compound	space group	case	theory	remark	result
P63/mmc Mg(0001) on Cmc21 Zn2PN3(100)	-	-	ML-r2SCAN+rVV10 with HSE06 band edges	this method failed a lab check	n-type SBH 2.0 eV
amorphous Zn-W-Ga-O (cation ratio Zn:W:Ga = 68:20:12)	-	-	ML-r²SCAN	a learned potential made the glass	ε<sub>s</sub> 13
La17In4Tc3Ni4Sn6	P-4m2	-	ML-r²SCAN	-	Drude plasma frequency 1.6 eV
rubidium palladium germanide (Rb<sub>6</sub>PdGe<sub>2</sub>)	R-3m, rhombohedral	(0001) surface	ML-r²SCAN	-	specific surface energy 0.1 J/m^2
largely disordered SrTa/ZrO<sub>2</sub>	-	-	ML-r²SCAN	a learned potential made the glass; this method failed a lab check	effective gate work function φ<sub>m</sub>,eff 3.5 eV
MnSc<sub>3</sub> intermetallic	Pm-3m, cubic	-	ML-r²SCAN	-	average linear thermal expansion coefficient at 300 K 12 ppm/°C
zirconium carbide (Zr<sub>8</sub>C<sub>7</sub>)	P4<sub>3</sub>32, cubic	(110) surface	ML-r²SCAN	-	work function 3.3 eV
Al<sub>2</sub>GeSb<sub>2</sub>	Pmn2<sub>1</sub>, orthorhombic	-	ML-r2SCAN+rVV10	-	estimated band gap E<sub>g</sub> 0.6 eV
Ti<sub>2</sub>Pd/c-BN (001) stack	-	-	ML-r2SCAN with HSE06 band edges	this method failed a lab check	n-type SBH 3.0 eV
GaP<sub>0.25</sub>As<sub>0.75</sub>/Ge heterostructure on a (001) GaAs substrate	-	-	ML-HSE06 + SOC	this method failed a lab check	CBO (Ge relative to GaAs<sub>0.75</sub>P<sub>0.25</sub>) -0.1 eV
CaPd2Si	P21/c	-	ML-r2SCAN, quasi-harmonic to first order	-	mean linear thermal expansion coefficient at 300 K from r2SCAN 13 ppm/°C
Hf<sub>2</sub>Zr<sub>2</sub>C<sub>3</sub>O	R3c, rhombohedral	-	ML-r2SCAN, from the Fermi surface	-	⟨ω<sub>p</sub>⟩ 4.6 eV
MgZr<sub>2</sub>Hg<sub>3</sub>Te<sub>4</sub>S<sub>4</sub>	Cm, monoclinic	F<sub>Te</sub>, at the defect's most favorable μ limit	ML-r2SCAN+rVV10 with HSE06 band edges	further charges may be stable	defect formation energy with E<sub>F</sub> halfway between the VBM and CBM 1.3 eV
Zr<sub>6</sub>Cu<sub>2</sub>NiAs<sub>6</sub>N<sub>3</sub>	Immm, orthorhombic	(013) surface	an ML model of the study of adsorption in HSE06+D4 (starting from r2SCAN's structures)	-	E<sub>ads</sub>(H) from HSE06+D4 -0.6 eV
amorphous As55Mg30Ta15 oxide	-	-	an ML model of a learned potential	-	volumetric mass density 4.3 g/cm3
YScCuGe<sub>4</sub>Pt<sub>2</sub>	P-6m2, hexagonal	(20-21) surface	an ML model of the study of adsorption in HSE06 (starting from r2SCAN's structures)	-	H adsorption energy (HSE06) -0.3 eV
CsBa<sub>2</sub>GeS<sub>4</sub>Cl	I4/mcm, tetragonal	-	ML-r2SCAN+rVV10	without LO-TO splitting	highest Γ-point phonon frequency 409 cm-1
Ga<sub>0.5</sub>In<sub>0.5</sub>Sb/Hg<sub>0.3125</sub>Cd<sub>0.6875</sub>S<sub>0.3125</sub>Se<sub>0.6875</sub> heterostructure on a (001) InAs substrate	-	-	ML-HSE06 + SOC	this method failed a lab check	CBO (Hg<sub>0.3125</sub>Cd<sub>0.6875</sub>S<sub>0.3125</sub>Se<sub>0.6875</sub> relative to In<sub>0.5</sub>Ga<sub>0.5</sub>Sb) -0.8 eV
Sr<sub>2</sub>Mg<sub>2</sub>Ta<sub>3</sub>Fe<sub>2</sub>Ni<sub>2</sub>In<sub>5</sub>S<sub>2</sub>	I-4m2, tetragonal	-	ML-r²SCAN	-	estimated band gap E<sub>g</sub> 0.0 eV
barium zinc selenide (Ba<sub>2</sub>ZnSe<sub>3</sub>)	Cc, monoclinic	-	ML-HSE	-	high-frequency dielectric constant 5.4
Y2TiFe3Ir2Pt4	Fm-3m	-	ML-r²SCAN	-	Drude plasma frequency 2.9 eV
Na<sub>3</sub>LiLa<sub>3</sub>YTe<sub>8</sub>	P-4b2, tetragonal	V<sub>Li</sub>	ML-r2SCAN+rVV10 with HSE06 band edges	further charges may be stable	(-1/0) defect level above the top of the valence band 0.1 eV
KCr(SeO<sub>4</sub>)<sub>2</sub>	P-3, trigonal	-	ML-HSE	-	high-frequency dielectric constant 2.9
amorphous germanium-tellurium-selenium (9 at.% Ge, 61 at.% Te and 30 at.% Se)	-	-	ML-r2SCAN+rVV10	a learned potential made the glass	E 18 GPa